Predictions of a model fitted to DFT for possibly hypothetical materials.

We ran ML-r²SCAN+rVV10 with HSE06 band edges on the Al(110)/CaMg2As2(0001) interface (remark: this method failed a lab check) and found that its φBn is 0.91 eV. We ran ML-r2SCAN on C in the Pt matrix (T = 650 K) and found that its Gibbs energy of GB segregation is -0.34 eV. When NbZn2Au (P4/mmm, tetragonal) is calculated with ML-r²SCAN+rVV10, the shear modulus of elasticity is 62 GPa. When BiCuSnSe3 (P21/m) is calculated with ML-HSE06, the ε∞ is 16.3. When C22H16N2O14 (P-1, triclinic) is calculated with ML-HSE06, the predicted Eg is 3.54 eV. We ran ML-r2SCAN on Cu5HgV2O12 (Pnn2) (at 300 K) and found that its phonon thermal conductivity of the isotopically pure crystal is 1.62 W/m-K. We ran ML-r2SCAN on Ra5CrO5 (C2/m, monoclinic) and found that its shear modulus of elasticity is 19.1 GPa. When WO3(001) covered by Sb(0001) is calculated with ML-r²SCAN+rVV10 with HSE06 band edges, the φBn is 0.36 eV. We ran ML-r²SCAN+rVV10 on a stack of two ZnAl2S4 monolayers (remark: this method failed a lab check) and found that its ideal work of separation is 0.449 J m-2. When SnPd2 (I41/amd) is calculated with ML-r2SCAN, the predicted Eg is 0.00 eV. When the TiSi2(111) [Fddd]/trigonal Si3N4(10-10) interface is calculated with ML-r²SCAN+rVV10 with HSE06 band edges (remark: this method failed a lab check), the φBn is 3.89 eV. When the Si(110)/Lu5Si3 interface is calculated with ML-r²SCAN with HSE06 band edges (remark: this method failed a lab check), the φBn is 0.34 eV. When Al2MoO6 (C2, monoclinic) is calculated with ML-r2SCAN, the bulk modulus is 29.9 GPa. When MgV(SO4)F (C2/c, monoclinic) is calculated with ML-r²SCAN and HSE06, the ε∞ is 2.88. We ran ML-r2SCAN on Cr3Hf/ZrO2 (remark: a learned potential made the glass) and found that its unrelaxed work of separation is 3.72 J m-2. When amorphous Hf62Al17Zr14Nb7 oxide is calculated with ML-r²SCAN+rVV10 (remark: a learned potential made the glass), the gravimetric density is 7.75 g/cm^3. We ran ML-r²SCAN+rVV10 with HSE06 band edges on monolayer WS2 contacted by Cr(110) (remark: this method failed a lab check) and found that its φBn is 0.83 eV. We ran ML-PBEsol on BaCaPd2 (Amm2) and found that its enthalpy of formation is -0.53 eV atom⁻¹. We ran ML-PBEsol on Ca2TaNbIr2 (P4/nmm, tetragonal) and found that its room-temperature resistivity is 32.8 micro-ohm cm. We ran ML-r²SCAN with HSE06 band edges on the AlN(000-1)/Ti5Sn3 interface (remark: this method failed a lab check) and found that its φBn is 2.45 eV. When Re on InAlAs2(110) is calculated with ML-r2SCAN, the interface energy is 1.47 J m-2. When a MgTiTa2S4(101) slab (Pmma, orthorhombic) is calculated with ML-r2SCAN, the specific surface energy is 1.28 J m-2. We ran ML-r²SCAN+rVV10 on a dilute Sn solute in Sb (R-3m) and found that its impurity solution energy relative to its pure element is 0.05 eV. We ran ML-r2SCAN on Sr4NiCo3Si8O24 (Cm, monoclinic) and found that its enthalpy of formation is -2.78 eV atom⁻¹. We ran ML-r²SCAN+rVV10 on Zn3Bi2Te6 (C2/m, monoclinic) (remark: without LO-TO splitting) and found that its highest-frequency Γ mode without LO–TO splitting is 188 1/cm. We ran ML-r²SCAN+rVV10 on an Ag2HfSe2S(111) slab (Cmc21, orthorhombic) and found that its IP is 5.75 eV. We ran ML-r²SCAN+rVV10 on BeIn2S4 (I-42m, tetragonal) and found that its average lattice thermal conductivity κL at room temperature without isotope scattering (Boltzmann transport equation, r2SCAN) is 10.3 W/m-K. We ran ML-r²SCAN with HSE06's shift on glassy Ge0.33Te0.35S0.32 (remark: a learned potential made the glass; this method failed a lab check) and found that its predicted optical gap E_opt from Tauc extrapolation is 0.84 eV. When a dilute Rh solute in C (P63/mmc) is calculated with ML-r²SCAN+rVV10, the impurity solution energy relative to its pure element is 5.53 eV. We ran ML-r²SCAN+rVV10 on Li(110) on Y2SiO5(001) (X2 oxyorthosilicate structure) (remark: this method failed a lab check) and found that its work of separation W_sep is 1.15 J m-2. We ran ML-r2SCAN on amorphous SiO2/HfO2 with a mixed-oxide dipole layer (75% Te, 25% Mg) (remark: a learned potential made the glass; this method failed a lab check; the HfO2 is largely crystalline) and found that its threshold-voltage change (ΔVTH) is -0.727 V. When a neutral S vacancy (V_{S}) in Na2LiPaS4 (P2/m, monoclinic) (under sulfur-rich conditions) is calculated with ML-r2SCAN, the formation energy E_f is 3.60 eV.